Within ML-DFT-r2SCAN, Zr4PtSi in I422 is found to have an interband ε2 (1 eV) of 50.8.
Within ML-DFT-r2SCAN, hexagonal GeIn2SiY3 in #189 is found to have an interband ε2 (1 eV) of 23.2.
orthorhombic Ir5Ti in #65 was studied in ML-DFT-r2SCAN, where its interband ε2 (1 eV) equals 62.
cubic In2LiOs in #225 was studied in ML-DFT-r2SCAN, where its interband ε2 (1 eV) equals 25.7.
Sc4CoAlSe in Cmcm was studied in ML-DFT-r2SCAN, where its interband ε2 (1 eV) equals 31.7.
Within ML-DFT-r2SCAN, La3Hf4Al4 in I-43m is found to have an interband ε2 (1 eV) of 38.2.
hexagonal As2PdSc2 in #194 was studied in ML-DFT-r2SCAN, where its interband ε2 (1 eV) equals 14.8.
orthorhombic Ba4La3PrSc8 in #44 was studied in ML-DFT-r2SCAN, where its interband ε2 (1 eV) equals 36.6.
Within ML-DFT-r2SCAN, orthorhombic CuPd3 in #71 is found to have an interband ε2 (1 eV) of 42.9.
tetragonal ordered Al0.8Ga0.2Ir in #123 was studied in ML-DFT-r2SCAN, where its interband ε2 (1 eV) equals 26.8.
NbMnPd14 in P4/mmm was studied in ML-DFT-r2SCAN, where its interband ε2 (1 eV) equals 51.1.
tetragonal Co4TaZn3 in #139 was studied in ML-DFT-r2SCAN, where its interband ε2 (1 eV) equals 29.6.
Within ML-DFT-r2SCAN, tetragonal Al3BaGa in #107 is found to have an interband ε2 (1 eV) of 24.5.
tetragonal In3IrPd4 in #123 was studied in ML-DFT-r2SCAN, where its interband ε2 (1 eV) equals 35.6.
Within ML-DFT-r2SCAN, orthorhombic CoCr3 in #65 is found to have an interband ε2 (1 eV) of 28.6.
rhombohedral Al12CaFeMnPt6 in #166 was studied in ML-DFT-r2SCAN, where its interband ε2 (1 eV) equals 33.2.
orthorhombic O8OsSr4Ti in #65 was studied in ML-DFT-r2SCAN, where its interband ε2 (1 eV) equals 0.099.
Within ML-DFT-r2SCAN, orthorhombic La10Sb3Si3 in #47 is found to have an interband ε2 (1 eV) of 24.4.
Within ML-DFT-r2SCAN, orthorhombic Cu3Ge3Rh in #63 is found to have an interband ε2 (1 eV) of 41.9.
Within ML-DFT-r2SCAN, Pd4PtAlAs in P4/mmm is found to have an interband ε2 (1 eV) of 50.0.
Within ML-DFT-r2SCAN, Y2NiOs3Si4 in P-4m2 is found to have an interband ε2 (1 eV) of 34.4.
Within ML-DFT-r2SCAN, YThCo10 in Cmmm is found to have an interband ε2 (1 eV) of 47.7.
orthorhombic Au2Ge15La10Pd3 in #63 was studied in ML-DFT-r2SCAN, where its interband ε2 (1 eV) equals 26.4.
rhombohedral Al8Ba3Ga in #160 was studied in ML-DFT-r2SCAN, where its interband ε2 (1 eV) equals 47.5.